Cu2Cd2O5 in Fdd2, #43; ML-r²SCAN; electronic permittivity by r2SCAN 8.3
Li6Cd5SnSb4 in I-4, #82; ML-r²SCAN; electronic permittivity 14.7
BeGa2Te4 in I-4, #82; ML-r²SCAN; electronic permittivity by r2SCAN 8.9
Gd4PdO7 in C2/m, #12; ML-r²SCAN; electronic permittivity 5.19
CuGa(SO4)2 in C2/m, #12; ML-B3LYP; electronic permittivity 2.63
HgGa2Se4 (mercury selenogallate) in I-42m, #121; ML-r²SCAN; electronic permittivity by r2SCAN 7.66
Sc2Zn4InBiO10 in P-1; ML-HSE06; electronic permittivity 4.22
MoS3 (molybdenum(VI) sulfide) in Cmcm, #63; ML-r²SCAN; electronic permittivity 10.1
CsKBa4O5 in P2/m, #10; ML-HSE06; electronic permittivity 3.40
TlFeO3 in R3c; ML-HSE06, on the structure from r²SCAN+U; electronic permittivity 6.26
AgZnMn2F8 in C2/m, #12; ML-HSE06; electronic permittivity 2.82
SrLa2Ga2Cl2O5 in P3; ML-r²SCAN; electronic permittivity 4.21
Mn(C3H6O)2(SCN)2 in P-1, #2; ML-HSE06; electronic permittivity 2.89
Na4Si2Hg2GeTeSe9 in P4/nmm, #129; ML-r²SCAN; electronic permittivity by r2SCAN 6.03
ordered CaTe0.2Se0.8 in I4/m, #87; ML-r²SCAN; electronic permittivity by r2SCAN 5.21
CaYCuTe3 in Cmcm, #63; ML-r²SCAN; electronic permittivity by r2SCAN 8.7
Ga12As3PS12 in Pm; ML-r²SCAN and r²SCAN+rVV10; electronic permittivity 6.48
ZnNi(CN)4 in P42/mcm; ML-HSE06; electronic permittivity 2.43
KLiMgSiS4 in Pca21; ML-r²SCAN and r²SCAN+rVV10; electronic permittivity 3.69
LiBaCuF6 in P312, #149; ML-HSE06; electronic permittivity 2.38
AlSbO4 in I41md; ML-r²SCAN; electronic permittivity by r2SCAN 3.71
Sr2YBiO6 in P2_1/c, #14; ML-r²SCAN; electronic permittivity 4.18
YFeSb2O6 in P-31c, #163; ML-HSE06, on the structure from r²SCAN+U; electronic permittivity 4.27
ZnHfF6 in Fm-3m, #225; ML-HSE06; electronic permittivity 1.99
BaCa2Sb2 in P-3m1; ML-HSE06; electronic permittivity 6.93
Sr4P2O in I4/mmm, #139; ML-r²SCAN and r²SCAN+rVV10; electronic permittivity 6.32
double perovskite Ba2EuSbO6; ML-HSE06; electronic permittivity 3.85
Rb2TcF6 in P-3m1, #164; ML-r²SCAN and HSE06; electronic permittivity 2.26
BaErAlO4 in R-3m; ML-r²SCAN; electronic permittivity 3.68
Cs2Na2SnPbF12 in P-1, #2; ML-HSE06; electronic permittivity 2.05
Ge3S5 in Cmcm, #63; ML-r²SCAN and r²SCAN+rVV10; electronic permittivity 5.62
CdCoF6 in R-3, #148; ML-r²SCAN+U and HSE06; electronic permittivity 2.85